1. Ge₅₁Te₃₇Se₁₂ glass: ML-r2SCAN (remark: a learned potential made the glass) zero-frequency dielectric constant 29.5
2. amorphous Cr24Se35S26Te15: ML-r2SCAN (remark: a learned potential made the glass) zero-frequency dielectric constant 14.8
3. amorphous N76Si17Mo7 at 2.818 g/cm³: ML-r2SCAN (remark: a learned potential made the glass) zero-frequency dielectric constant 10.9
4. (HfO₂)₀.₄₈₉(TeO₂)₀.₄(Al₂O₃)₀.₁₁₁ glass: ML-r2SCAN (remark: a learned potential made the glass) zero-frequency dielectric constant 15.5
5. (ZrO₂)₀.₇₂(MgO)₀.₂₈ glass: ML-r2SCAN (remark: a learned potential made the glass) zero-frequency dielectric constant 21.1
6. (SnO₂)₀.₈₂(SiO₂)₀.₁₃(TiO₂)₀.₀₅ glass: ML-r2SCAN (remark: a learned potential made the glass) zero-frequency dielectric constant 13.6
7. Si₄₃C₂₁N₂₇H₉ glass (at.%, 2.233 g/cm3): ML-r2SCAN (remark: a learned potential made the glass) zero-frequency dielectric constant 8.0
8. (Al₂O₃)₀.₃₇₉(TiO₂)₀.₅₃₈(MgO)₀.₀₈₃ glass: ML-r2SCAN (remark: a learned potential made the glass) zero-frequency dielectric constant 15.2
9. amorphous Zr52Fe40Al8 oxide: ML-r2SCAN (remark: a learned potential made the glass) zero-frequency dielectric constant 19.7
10. (ZrO₂)₀.₅₆₈(Ta₂O₅)₀.₂₃₅(HfO₂)₀.₁₉₈ glass: ML-r2SCAN (remark: a learned potential made the glass) zero-frequency dielectric constant 21.1
11. amorphous Ge22Se48S30: ML-r2SCAN (remark: a learned potential made the glass) zero-frequency dielectric constant 6.60
12. amorphous Ge32Sn21As47: ML-r2SCAN (remark: a learned potential made the glass) zero-frequency dielectric constant 26.5
13. (WO₃)₀.₇₁(GeO₂)₀.₂₉ glass: ML-r2SCAN (remark: a learned potential made the glass) zero-frequency dielectric constant 9.0
14. In₂₂Te₂₀Se₅₈ glass: ML-r2SCAN (remark: a learned potential made the glass) zero-frequency dielectric constant 22.1
15. Ga₃₁Sb₆₉ glass: ML-r2SCAN (remark: a learned potential made the glass) zero-frequency dielectric constant 28.1
16. Si₄₃Te₁₈S₃₉ glass: ML-r2SCAN (remark: a learned potential made the glass) zero-frequency dielectric constant 6.94